# Neural-network predictions for real and hypothetical materials (not simulated directly)

With ML-r2SCAN+rVV10, we obtain for TlSnScCl6 [P-31c] an estimated minimum vertical gap between the valence and conduction bands of 3.21 eV.
Calculations on Eu2ScSbO6 [Fm-3m] with ML-DFT-r2SCAN yield an atomisation energy per atom of 5.69 eV/atom.
Calculations on Mg2Sn7Te10 [P-6] with ML-DFT-r2SCAN yield a vibrational contribution to the free energy at 100 K of 6.9 meV atom⁻¹.
With ML-DFT-r2SCAN, we obtain for Sc2Ge2Sn [Pmmm] an electronic DOS g(E_F) of 0.451 per eV per atom.
With ML-DFT-r2SCAN, we obtain for NiRhGaCd [F-43m] a Fermi velocity v_F (rms) of 5.54 ×10⁵ m/s.
With ML-DFT-r2SCAN, we obtain for Sr3WTe5 [I-4] (at a temperature of 300 K) a median heat-carrier MFP of 7.0 nm.
With ML-r2SCAN+rVV10, we obtain for K2Hg3Se4 [Ibam] a largest phonon frequency in the Brillouin zone of 239 cm⁻¹.
With ML-DFT-r2SCAN, we obtain for Ba2Pd3ZnAs4 [P-4m2] a minimum unscreened plasma energy over polarizations of 2.05 eV.
With ML-DFT-r2SCAN, we obtain for TaWMo6 [P-62m] an absorptive part of the interband relative permittivity at 1.25 eV of 32.0.
With ML-r2SCAN+rVV10, we obtain for N2H2O4 [Pbca] a Poisson coefficient of 0.279.
Calculations on ThPt3S9 [C2/m] with ML-DFT-r2SCAN yield a spin-orbit-corrected formation energy per atom of -0.77 eV/atom.
With ML-DFT-r2SCAN, we obtain for Pt3Ge2Te [Pnma] an energy of the lowest-lying plasmon of 18.2 eV.
With ML-r2SCAN+rVV10 with HSE06 band edges, we obtain for an Y self-interstitial in KLiY9Bi3Te19 [Pmm2] (growth conditions giving the lowest defect formation energy) (remark: further charges may be stable) a formation energy at the VBM for charge state +2 of 0.95 eV.
Calculations on InSn2Sb [I-42d] with ML-r2SCAN+rVV10 yield a C66 of 27.2 GPa.
With ML-DFT-r2SCAN, we obtain for Mg3NiPt2In3 [P-62m] a cohesion energy calculated with SO coupling of 3.45 eV/atom.
With ML-DFT-r2SCAN, we obtain for Na2BaTiO4 [I-42m] an estimated direct band gap with SOC of 4.76 eV.
With ML-DFT-r2SCAN, we obtain for IrCuSi4 [I4/mcm] a volume-specific absorption cross-section σ_abs/V of a small sphere in H₂O (700–1350 nm) of 2.86 μm²/μm³.
With ML-DFT-HSE06, we obtain for Li incorporated on the Be sublattice in BeSnAs2 [I-42d] (remark: further charges may be stable) a (0/-) charge transition level below the CBM of 1.30 eV.
Calculations on CoGeTe2 [P21] with ML-r2SCAN+U+rVV10 yield a band gap pressure coefficient of -47 meV/GPa.
With ML-r2SCAN+rVV10, we obtain for Fe5Sb4 [Cmce] a cohesion energy calculated with SO coupling of 3.76 eV/atom.
With ML-r2SCAN+rVV10 with HSE06 band edges, we obtain for interstitial H in ordered Ga0.75Al0.25Sb [P-43m] (growth conditions giving the lowest defect formation energy) (remark: further charges may be stable) a formation energy at the VBM for charge state +1 of 1.74 eV.
Calculations on Sc8Ti4B9 [P-6] with ML-DFT-r2SCAN yield a transverse elastic wave velocity v_t of 4.99 km/s.
Calculations on ZrMo6S8 [P-1] with ML-DFT-r2SCAN yield a stabilisation energy of the electron polaron of 13 meV.
Calculations on ScZr2Ru2 [C2/m] with ML-DFT-r2SCAN yield a cell volume per atom of 18.8 Å3/atom.